Estimated by a model fitted to DFT

Compound; Method; Remark; Result
AgTcO4(112)/PbF2(111) interface; ML-r2SCAN+rVV10; -; separation work 0.44 J m-2
RuB2(110)/Sn(110) interface; ML-r2SCAN+rVV10; -; separation work 1.97 J m-2
Ca(111)/Ca2SnO4(101) interface; ML-r2SCAN+rVV10; this method failed a lab check: work of separation; separation work 2.03 J m-2
P21/m Zn3Mo2O9(001) on Ia-3 Ho2O3(100); ML-r2SCAN+rVV10; -; separation work 1.4 J m-2
Ti2O(0001)/hexagonal ZnS(0001)A interface; ML-r2SCAN+rVV10; this method failed a lab check: work of separation; separation work 2.43 J m-2
Al(111) on TiSi2(001) (C49 structure); ML-r2SCAN+rVV10; this method has passed no lab check, and failed one on pairs that react; ideal work of separation (W_sep) 2.08 J m-2
Ta(110)/Sc-terminated ScB2(11−21); ML-r2SCAN+rVV10; this method has passed no lab check, and failed one on pairs that react; ideal work of separation (W_sep) 2.7 J m-2
Cs(111)/MgB2(10-11) interface; ML-r2SCAN+rVV10; -; separation work 0.59 J m-2
Pb(111)/Mg4Ta2O9(0001) interface; ML-r2SCAN+rVV10; this method failed a lab check: work of separation; separation work 0.52 J m-2
HgCdO2(010)/HfS2(0001) interface; ML-r2SCAN+rVV10; -; separation work 0.38 J m-2
BaMoO3(100)/perovskite CaSnO3(010) interface; ML-r2SCAN+rVV10; this method failed a lab check: work of separation; separation work 2.84 J m-2
Al(111)/Hf2S(10-10) interface; ML-r2SCAN+rVV10; -; separation work 2.06 J m-2
TiW(100) [bcc (100)]/TaAs2(10-1) interface; ML-r2SCAN+rVV10; -; separation work 3.44 J m-2
P63/mmc Li3P(0001) on P21/c Ba2Bi2O5(10-1); ML-r2SCAN+rVV10; -; separation work 0.93 J m-2
MgB2(10-11)/Na3Sb(0001) interface; ML-r2SCAN+rVV10; this method failed a lab check: work of separation; separation work 0.73 J m-2
LaRh2(111)/TiAl(001) interface; ML-r2SCAN+rVV10; -; separation work 3.29 J m-2